Approximate values: calculated results with some random noise added.

The approximate HSE06 hybrid DFT segregation energy relative to bulk silicon for N in place of Si at the interface of GaP on Si(001) (1.69×10¹⁴ per cm²) (remark: another sort of site lies lower) is about -0.5 eV.
According to approximate HSE06 hybrid DFT, the segregation energy from bulk In0.5Ga0.5P for an interfacial Ge impurity occupying the Al, Ga or In site in the In0.5Al0.5P-on-In0.5Ga0.5P(001) heterostructure (1.55×10¹⁴ per cm²) equals about 0.0 eV.
The approximate HSE06 hybrid DFT result for the segregation energy relative to bulk silicon of interstitial Br at the Ge/Si(111) interface (1.95×10¹⁴ per cm²) (remark: another sort of site lies lower) is -0.5 eV.
Modelling Ga in place of Ge or Si at the interface of Ge on Si0.25Ge0.75(001) (0.79×10¹⁴ per cm²) (remark: the alloy is an ordered stand-in) with approximate r2SCAN meta-GGA, one finds that the segregation energy relative to bulk germanium is about 0.08 eV.
Turning to substitutional As on Ge or Si sites at the Si0.5Ge0.5/Ge(001) interface (1.55×10¹⁴ per cm²) (remark: the alloy is an ordered stand-in), the approximate HSE06 hybrid DFT segregation energy from bulk Si0.5Ge0.5 amounts to about 0.11 eV.
If approximate HSE06 hybrid DFT is used for the Si-on-Si0.75Ge0.25(001) heterojunction with In incorporated on an interfacial Ge or Si lattice site (1.66×10¹⁴ per cm²) (remark: the alloy is an ordered stand-in), the resulting segregation energy from bulk Si0.75Ge0.25 is -0.04 eV.
In the case of antimony substituted for germanium or silicon at the interface of Si0.75Ge0.25 grown on Si(110) (1.19×10¹⁴ per cm²) (remark: the alloy is an ordered stand-in), the segregation energy from bulk Si0.75Ge0.25 from approximate r2SCAN meta-GGA is 0.0 eV.
Method: approximate r2SCAN meta-GGA; property: segregation energy from bulk InP; structure: S replacing As or P at the interface of In0.5Al0.5As grown on InP(001) (1.43×10¹⁴ per cm²); value: -0.05 eV.
The entry for Sc replacing Al or Ga at the interface of AlN grown on GaN(0001) (2.85×10¹⁴ per cm²) records the approximate HSE06 hybrid DFT segregation energy from bulk AlN as 0.06 eV.
System: Si in place of Al or In at the interface of In0.5Al0.5As on InP(001) (1.43×10¹⁴ per cm²); functional: approximate HSE06 hybrid DFT; segregation energy from bulk In0.5Al0.5As: about -0.2 eV.
Question: For Be in place of Al or Ga at the interface of Al0.5Ga0.5As on GaAs(001) (1.56×10¹⁴ per cm²), what is the segregation energy from bulk GaAs in approximate r2SCAN meta-GGA? Answer: 0.04 eV.
Result for lead substituted for germanium or silicon at the interface of Si0.5Ge0.5 grown on Si(001) (0.84×10¹⁴ per cm²) (remark: the alloy is an ordered stand-in), approximate r2SCAN meta-GGA level, segregation energy from bulk Si0.5Ge0.5: about -0.05 eV.
